Neural-network predictions for possibly hypothetical materials

With ML-r2SCAN+rVV10, we obtain for Ag2HfF6 (silver hafnium fluoride) in P-3m1 a hole effective mass mh* of 10.2 m₀.

With ML-r2SCAN, we obtain for BaZn2F6 (barium zinc fluoride) in I4/mmm a hole effective mass mh* of 2.17 m₀.

Calculations on Cs2Cd2Mn6O18·2H2O in P2_1/c with ML-r2SCAN yield a hole effective mass mh* of 14.0 m₀.

With ML-r2SCAN, we obtain for Ca2ScAlO5 in Ima2 a hole effective mass mh* of 1.14 m₀.

Calculations on TlCoKCl6 (thallium cobalt potassium chloride) in C2 with ML-r2SCAN+U+rVV10 yield a hole effective mass mh* of 9.0 m₀.

With ML-r2SCAN+rVV10, we obtain for Rb2HgCl2F2 in I4/mmm a hole effective mass mh* of 2.51 m₀.

With ML-r2SCAN+rVV10, we obtain for RbLiLa2Se4 (rubidium lithium lanthanum selenide) in Cmcm a hole effective mass mh* of 1.67 m₀.

Calculations on Ce2PuO4Se in Pnma with ML-r2SCAN+U yield a hole effective mass mh* of 19.2 m₀.

With ML-r2SCAN+rVV10, we obtain for Cs16K8YSc7Cl48 in P-1 a hole effective mass mh* of 18.4 m₀.

With ML-r2SCAN, we obtain for CsLi4H5 (cesium lithium hydride) in C2/m a hole effective mass mh* of 1.32 m₀.

With ML-r2SCAN+rVV10, we obtain for BiCu3O2(SO3)2I in Pmmn a hole effective mass mh* of 1.32 m₀.

With ML-r2SCAN+U, we obtain for Sr16Sc7CrW8O48 in P-1 a hole effective mass mh* of 4.9 m₀.